Q: What does ML-r²SCAN give for Cs2BeSnTe4(1 0 0) (space group No. 15)?
A: The surface energy is 0.2 J m-2.

Task: estimate the ML-DFT-LDA result for KHf4Ta5C8Sb2(10-14) (space group No. 166).
Answer: surface energy 1.6 J m-2

Task: estimate the ML-r2SCAN+U result for Sr2Co3O8 (space group P21).
Answer: modulus of elasticity in shear 48 GPa

Task: estimate the ML-HSE result for the P self-interstitial in ordered GaSb0.5P0.5 (space group No. 115) (remark: further charges may be stable).
Answer: transition level ε(1+/0) measured from the VBM 0.2 eV

Task: estimate the ML-RPBE result for Ti3AlCr2GaO11(1 1 -1) (space group No. 1).
Answer: S adsorption energy (RPBE) -0.8 eV

Q: What does ML-HSE06, on the structure from r2SCAN give for Si9O17 (space group P-62m)?
A: The HSE06 electronic dielectric constant is 2.4.

Task: estimate the ML-r2SCAN+rVV10 result for amorphous Hf$_{0.54}$Al$_{0.23}$Si$_{0.23}$O$_{1.54}$N$_{0.23}$ (remark: a learned potential made the glass).
Answer: dens. 6.8 g/cm³

Q: What does ML-r2SCAN+rVV10 give for the (010) surface of Rb2MnAsS4 (space group Pc)?
A: The ionization energy is 4.3 eV.